Machine-learning estimates for possibly hypothetical materials (not first-principles results):

Calculations on Im-3m W(100) on F-43m AlAs(110) with ML-r2SCAN+rVV10 with HSE06 band edges (remark: this method failed a lab check) yield an electron Schottky barrier of 0.86 eV.
With ML-r2SCAN+rVV10 with HSE06 band edges, we obtain for P63/mmc Ti2InN(0001) on P-3m1 Pd3P2S8(0001) (remark: this method failed a lab check) an electron Schottky barrier of 1.15 eV.
With ML-r2SCAN+rVV10 with HSE06 band edges, we obtain for Fm-3m LaBi(100) on P63/mmc Sc2O2S(0001) (remark: this method failed a lab check) an electron Schottky barrier of 0.65 eV.
With ML-r2SCAN+rVV10 with HSE06 band edges, we obtain for a film of cubic NbIr<sub>3</sub>(110) on cubic Cu<sub>3</sub>VS<sub>4</sub>(110) (remark: this method failed a lab check) an electron Schottky barrier of 0.72 eV.
With ML-r2SCAN+rVV10 with HSE06 band edges, we obtain for Fd-3m LaPt2(111) on Aea2 Si2CN4(100) (remark: this method failed a lab check) an electron Schottky barrier of 2.86 eV.
With ML-r2SCAN+rVV10 with HSE06 band edges, we obtain for a film of rhombohedral As(0001) on tetragonal AgGaTe<sub>2</sub>(101) (remark: this method failed a lab check) an electron Schottky barrier of 0.44 eV.
With ML-r2SCAN+rVV10 with HSE06 band edges, we obtain for a film of orthorhombic ZrSi<sub>2</sub>(010) on cubic Rb<sub>2</sub>Te(110), lattice match 3 (remark: this method failed a lab check) an electron Schottky barrier of 0.59 eV.
With ML-r2SCAN+rVV10 with HSE06 band edges, we obtain for a film of cubic Cu(110) on trigonal Er<sub>2</sub>O<sub>2</sub>Se(0001) (remark: this method failed a lab check; 4f levels left out) an electron Schottky barrier of 1.43 eV.
With ML-r2SCAN+rVV10 with HSE06 band edges, we obtain for a film of cubic Ag(111) on trigonal MgCl<sub>2</sub>(0001) (remark: this method failed a lab check) an electron Schottky barrier of 1.92 eV.
Calculations on a film of orthorhombic IrSi(010) on monoclinic AlGa<sub>3</sub>N<sub>4</sub>(010) [wurtzite (11-20)] with ML-r2SCAN+rVV10 with HSE06 band edges (remark: this method failed a lab check) yield an electron Schottky barrier of 1.37 eV.
With ML-r2SCAN+rVV10 with HSE06 band edges, we obtain for Pm-3m LaB6(111) on P63/mmc MoSe2(0001) (remark: this method failed a lab check) an electron Schottky barrier of 0.30 eV.
Calculations on P6/mmm ThIr5(0001) on Fd-3m C(111), fit 2 with ML-r2SCAN+rVV10 with HSE06 band edges (remark: this method failed a lab check) yield an electron Schottky barrier of 4.26 eV.
With ML-r2SCAN+rVV10 with HSE06 band edges, we obtain for Fm-3m ScSb(100) on P-3m1 HfS2(0001) (remark: this method failed a lab check) an electron Schottky barrier of 0.18 eV.
Calculations on a film of cubic PrPt<sub>2</sub>(111) on monoclinic Y<sub>2</sub>Si<sub>2</sub>O<sub>7</sub>(110) with ML-r2SCAN+rVV10 with HSE06 band edges (remark: this method failed a lab check; 4f levels left out) yield an electron Schottky barrier of 2.02 eV.
With ML-r2SCAN+rVV10 with HSE06 band edges, we obtain for a film of cubic ScPt<sub>3</sub>(111) on cubic BeS(110) (remark: this method failed a lab check) an electron Schottky barrier of 1.70 eV.
Calculations on a film of cubic Nb(111) on rhombohedral KNdS<sub>2</sub>(0001) with ML-r2SCAN+rVV10 with HSE06 band edges (remark: this method failed a lab check; 4f levels left out) yield an electron Schottky barrier of 1.75 eV.
Calculations on a film of cubic YB<sub>6</sub>(111) on cubic Y<sub>2</sub>O<sub>3</sub>(110) with ML-r2SCAN+rVV10 with HSE06 band edges (remark: this method failed a lab check) yield an electron Schottky barrier of 1.59 eV.
With ML-r2SCAN+rVV10 with HSE06 band edges, we obtain for a film of monoclinic ZrTe<sub>3</sub>(10-1) on monoclinic CuNbO<sub>3</sub>(110) (remark: this method failed a lab check) an electron Schottky barrier of 0.48 eV.
Calculations on a film of hexagonal CoSn(0001) on cubic AlAs(111)A with ML-r2SCAN+rVV10 with HSE06 band edges (remark: this method failed a lab check) yield an electron Schottky barrier of 0.86 eV.
Calculations on a film of hexagonal Er(0001) on monoclinic Li<sub>3</sub>TaO<sub>4</sub>(010) with ML-r2SCAN+rVV10 with HSE06 band edges (remark: this method failed a lab check; 4f levels left out) yield an electron Schottky barrier of 0.87 eV.
Calculations on a film of cubic TiN(100) on triclinic CaGe<sub>2</sub>O<sub>5</sub>(10-1), lattice match 3 with ML-r2SCAN+rVV10 with HSE06 band edges (remark: this method failed a lab check) yield an electron Schottky barrier of 0.88 eV.
Calculations on I4/mmm La2BiO2(101) on Fm-3m CdF2(111), fit 2 with ML-r2SCAN+rVV10 with HSE06 band edges (remark: this method failed a lab check) yield an electron Schottky barrier of -0.04 eV.
With ML-r2SCAN+rVV10 with HSE06 band edges, we obtain for a film of hexagonal Ti<sub>5</sub>Si<sub>3</sub>(10-10) on HfO<sub>2</sub>(100) (Pca2<sub>1</sub>) (remark: this method failed a lab check) an electron Schottky barrier of 1.34 eV.
With ML-r2SCAN+rVV10 with HSE06 band edges, we obtain for a film of cubic LaRu<sub>2</sub>(110) on tetragonal WO<sub>3</sub>(001) (remark: this method failed a lab check) an electron Schottky barrier of -0.88 eV.
Calculations on a film of hexagonal SrAg<sub>5</sub>(11-21) on cubic KMgH<sub>3</sub>(100) with ML-r2SCAN+rVV10 with HSE06 band edges (remark: this method failed a lab check) yield an electron Schottky barrier of 1.15 eV.
Calculations on a film of cubic V(100) on tetragonal TmOI(001) with ML-r2SCAN+rVV10 with HSE06 band edges (remark: this method failed a lab check; 4f levels left out) yield an electron Schottky barrier of 0.60 eV.
Calculations on a film of cubic HfN(100) on cubic SrO(100) with ML-r2SCAN+rVV10 with HSE06 band edges (remark: this method failed a lab check) yield an electron Schottky barrier of 0.21 eV.
Calculations on Fm-3m ZrN(100) on Pm-3m KHgF3(100) with ML-r2SCAN+rVV10 with HSE06 band edges (remark: this method failed a lab check) yield an electron Schottky barrier of -0.12 eV.
With ML-r2SCAN+rVV10 with HSE06 band edges, we obtain for P4/mbm YB4(100) on Pm-3m Ca3BiN(110) (remark: this method failed a lab check) an electron Schottky barrier of 0.50 eV.
With ML-r2SCAN+rVV10 with HSE06 band edges, we obtain for Fm-3m TiN(100) on P63/mmc Sc2O2S(0001) (remark: this method failed a lab check) an electron Schottky barrier of 0.49 eV.
With ML-r2SCAN+rVV10 with HSE06 band edges, we obtain for a film of cubic Ir<sub>2</sub>P(100) on tetragonal Sr<sub>4</sub>As<sub>2</sub>O(001) (remark: this method failed a lab check) an electron Schottky barrier of 0.32 eV.
Calculations on a film of orthorhombic ZrSi<sub>2</sub>(010) on orthorhombic PrScO<sub>3</sub>(100) with ML-r2SCAN+rVV10 with HSE06 band edges (remark: this method failed a lab check; 4f levels left out) yield an electron Schottky barrier of 1.76 eV.